Surrogate-model predictions

surrogate r²SCAN+rVV10 run on tetragonal InGaAs₂(112) [zincblende (110)] covered by orthorhombic PdGe(101) (remark: this method failed a lab check: work of separation) finished: work of separation = 1.17 J m⁻²
surrogate r²SCAN+rVV10 run on monoclinic CaGa₄O₇(20-1) covered by hexagonal MgTe(10-10) finished: work of separation = 1.38 J m⁻²
surrogate r²SCAN+rVV10 run on B1 HoS(100) covered by hexagonal TaB₂(0001) finished: work of separation = 2.44 J m⁻²
surrogate r²SCAN+rVV10 run on tetragonal Y₂BiO₂(001) covered by monoclinic ZrTe₃(001) finished: work of separation = 2.2 J m⁻²
surrogate r²SCAN+rVV10 run on trigonal TiTe₂(0001) covered by cubic TaIr₃(110) finished: work of separation = 1.96 J m⁻²
surrogate r²SCAN+rVV10 run on hexagonal Co(0001) covered by tetragonal Ti₃Ge(101) finished: work of separation = 3.93 J m⁻²
surrogate r²SCAN+rVV10 run on SnSe(100) (Pnma) covered by orthorhombic HfTe₅(010) (remark: this method failed a lab check: work of separation) finished: work of separation = 0.27 J m⁻²
surrogate r²SCAN+rVV10 run on cubic CdTe(110) covered by cubic TbNiSb(110) finished: work of separation = 1.35 J m⁻²
surrogate r²SCAN+rVV10 run on P63mc PbI2(0001) [4H polytype] on F-43m ZnS(111)B finished: work of separation = 0.24 J m⁻²
surrogate r²SCAN+rVV10 run on Imma BaAg2(011) on Fm-3m Co(111) finished: work of separation = 1.92 J m⁻²
surrogate r²SCAN+rVV10 run on R-3m PtTe(0001) on P-1 HfZrO4(101) [baddeleyite (-101)] (remark: this method failed a lab check: work of separation) finished: work of separation = 0.56 J m⁻²
surrogate r²SCAN+rVV10 run on trigonal La₂O₃(0001) covered by hexagonal NiSb(10-10) (remark: this method failed a lab check: work of separation) finished: work of separation = 0.43 J m⁻²
surrogate r²SCAN+rVV10 run on I-4 Zr3Te(100) on I-42d CaGeN2(001) (remark: this method failed a lab check: work of separation) finished: work of separation = 3.05 J m⁻²
surrogate r²SCAN+rVV10 run on cubic InP(110) covered by orthorhombic Ba₃P₄(110) finished: work of separation = 0.71 J m⁻²
surrogate r²SCAN+rVV10 run on R-3m Pt3Te4(0001) on Fd-3m LaRh2(111) finished: work of separation = 1.85 J m⁻²
surrogate r²SCAN+rVV10 run on orthorhombic Ca₂Ge(001) covered by rhombohedral PdCoO₂(01-12) (remark: this method failed a lab check: work of separation) finished: work of separation = 1.87 J m⁻²
surrogate r²SCAN+rVV10 run on hexagonal CaIn₂P₂(0001) covered by monoclinic GeS₂(001) finished: work of separation = 0.54 J m⁻²
surrogate r²SCAN+rVV10 run on P42/mnm MnO2(110) on I-42d CuAlSe2(101) finished: work of separation = 1.49 J m⁻²
surrogate r²SCAN+rVV10 run on P-Ti₃AlC(110) covered by monoclinic Pt₅Se₄(001) finished: work of separation = 3.81 J m⁻²
surrogate r²SCAN+rVV10 run on hexagonal close-packed Os(10-10) covered by cubic Yb(100) finished: work of separation = 3.35 J m⁻²
surrogate r²SCAN+rVV10 run on sillenite-type Bi₁₂GeO₂₀(110) covered by tetragonal V₃B₂(110) (remark: this method failed a lab check: work of separation) finished: work of separation = 3.63 J m⁻²
surrogate r²SCAN+rVV10 run on trigonal BaMg₂Bi₂(0001) covered by hexagonal K₃P(10-10) finished: work of separation = 0.68 J m⁻²
surrogate r²SCAN+rVV10 run on tetragonal InGaSb₂(001) [zincblende (100)] covered by tetragonal W₂B(101) (remark: this method failed a lab check: work of separation) finished: work of separation = 2.56 J m⁻²
surrogate r²SCAN+rVV10 run on orthorhombic Nb₅B₆(010) covered by pyrite-type PdSb₂(110) finished: work of separation = 3.3 J m⁻²